Surrogate-model predictions

NbGa3 (001) [I4/mmm] grown on Cu3TaS4 (100) [P-43m] by ML-estimated r2SCAN+rVV10 (remark: this method failed a lab check: work of separation) → interfacial work of separation 1.66 J m⁻²
SbI3 (0001) [R-3] grown on Li3As (10-10) [P63/mmc] by ML-estimated r2SCAN+rVV10 → interfacial work of separation 0.41 J m⁻²
Bi3Se4 (0001) [R-3m] grown on PdCoO2 (01-15) [R-3m] by ML-estimated r2SCAN+rVV10 → interfacial work of separation 1.68 J m⁻²
Li (110)/Ti-ended PbTiO3 (100) (tetragonal perovskite type) by ML-estimated r2SCAN+rVV10 (remark: this method failed a lab check: a work of adhesion's change between two substrates) → interfacial work of separation 1.98 J m⁻²